# Properties predicted by machine learning for known or invented materials

formula & functional & remark & mean coordination of the cations \\
\hline
amorphous Si$_{0.57}$B$_{0.43}$O$_{0.714}$N$_{0.714}$ & ML-r2SCAN+rVV10 & a learned potential made the glass & 3.52 \\
amorphous Si75Ca25 oxynitride with 49% N & ML-r2SCAN+rVV10 & a learned potential made the glass & 4.53 \\
amorphous (La$_2$O$_3$)$_{0.6}$(HfO$_2$)$_{0.4}$ & ML-r2SCAN+rVV10 & a learned potential made the glass & 6.47 \\
amorphous Si68La27Ni5 oxynitride with 19% N & ML-r2SCAN+rVV10 & a learned potential made the glass & 4.85 \\
amorphous (Ga$_2$O$_3$)$_{0.237}$(SiO$_2$)$_{0.368}$(ZnO)$_{0.316}$(In$_2$O$_3$)$_{0.079}$ & ML-r2SCAN+rVV10 & a learned potential made the glass & 4.42 \\
amorphous (ZnO)$_{0.87}$(In$_2$O$_3$)$_{0.13}$ & ML-r2SCAN+rVV10 & a learned potential made the glass & 4.42 \\
amorphous (ZrO$_2$)$_{0.55}$(SiO$_2$)$_{0.45}$ & ML-r2SCAN+rVV10 & a learned potential made the glass & 5.19 \\
amorphous (Al$_2$O$_3$)$_{0.449}$(GeO$_2$)$_{0.449}$(TiO$_2$)$_{0.101}$ & ML-r2SCAN+rVV10 & a learned potential made the glass & 4.66 \\
amorphous Sc48B24Si23Ge5 oxide & ML-r2SCAN+rVV10 & a learned potential made the glass & 4.70 \\
amorphous B46Al31Si15Mo8 oxide & ML-r2SCAN+rVV10 & a learned potential made the glass & 3.76 \\
amorphous (SiO$_2$)$_{0.446}$(BaO)$_{0.411}$(La$_2$O$_3$)$_{0.091}$(B$_2$O$_3$)$_{0.051}$ & ML-r2SCAN+rVV10 & a learned potential made the glass & 5.67 \\
amorphous La51Hf37Ni12 oxide & ML-r2SCAN+rVV10 & a learned potential made the glass & 6.35 \\
amorphous (In$_2$O$_3$)$_{0.414}$(SnO$_2$)$_{0.438}$(P$_2$O$_5$)$_{0.148}$ & ML-r2SCAN+rVV10 & a learned potential made the glass & 5.43 \\
amorphous (TeO$_2$)$_{0.68}$(MgO)$_{0.2}$(SnO$_2$)$_{0.12}$ & ML-r2SCAN+rVV10 & a learned potential made the glass & 4.40 \\
amorphous S51In28Al21 oxide & ML-r2SCAN+rVV10 & a learned potential made the glass & 4.50 \\
amorphous (Al$_2$O$_3$)$_{0.449}$(ZrO$_2$)$_{0.551}$ & ML-r2SCAN+rVV10 & a learned potential made the glass & 5.33 \\
amorphous Ge35Ta28Zr28Hf9 oxide & ML-r2SCAN+rVV10 & a learned potential made the glass & 5.40 \\
amorphous (HfO$_2$)$_{0.398}$(Al$_2$O$_3$)$_{0.193}$(SrO)$_{0.36}$(Nb$_2$O$_5$)$_{0.05}$ & ML-r2SCAN+rVV10 & a learned potential made the glass & 5.72 \\
amorphous B$_{0.67}$Y$_{0.21}$Al$_{0.12}$O$_{0.659}$N$_{0.561}$ & ML-r2SCAN+rVV10 & a learned potential made the glass & 3.89 \\
amorphous Zr0.81Ca0.11Si0.08O0.76N0.76 & ML-r2SCAN+rVV10 & a learned potential made the glass & 5.75 \\
amorphous In64Al18W14Zn4 oxide & ML-r2SCAN+rVV10 & a learned potential made the glass & 5.37 \\
amorphous (SnO$_2$)$_{0.492}$(ZnO)$_{0.291}$(In$_2$O$_3$)$_{0.117}$(SiO$_2$)$_{0.101}$ & ML-r2SCAN+rVV10 & a learned potential made the glass & 5.28 \\
amorphous Cu83Ti17 oxide & ML-r2SCAN+rVV10 & a learned potential made the glass & 4.71 \\
amorphous Ta56Zn44 oxide & ML-r2SCAN+rVV10 & a learned potential made the glass & 5.16 \\
amorphous As82Sr18 oxide & ML-r2SCAN+rVV10 & a learned potential made the glass & 4.82 \\
amorphous (ZrO$_2$)$_{0.57}$(SiO$_2$)$_{0.29}$(Y$_2$O$_3$)$_{0.075}$(CaO)$_{0.065}$ & ML-r2SCAN+rVV10 & a learned potential made the glass & 5.78 \\
amorphous (ZnO)$_{0.58}$(WO$_3$)$_{0.42}$ & ML-r2SCAN+rVV10 & a learned potential made the glass & 4.67 \\
amorphous Ga47La33Ge10B10 oxide & ML-r2SCAN+rVV10 & a learned potential made the glass & 5.17 \\
amorphous Al$_{0.5}$Si$_{0.33}$Hf$_{0.17}$O$_{1.251}$N$_{0.333}$ & ML-r2SCAN+rVV10 & a learned potential made the glass & 4.56 \\
amorphous Al$_{0.51}$La$_{0.3}$Si$_{0.19}$O$_{0.684}$N$_{0.607}$ & ML-r2SCAN+rVV10 & a learned potential made the glass & 4.86 \\
amorphous (HfO$_2$)$_{0.63}$(ZrO$_2$)$_{0.26}$(SiO$_2$)$_{0.11}$ & ML-r2SCAN+rVV10 & a learned potential made the glass & 6.18 \\
amorphous (ZrO$_2$)$_{0.677}$(SiO$_2$)$_{0.265}$(Y$_2$O$_3$)$_{0.058}$ & ML-r2SCAN+rVV10 & a learned potential made the glass & 5.85 \\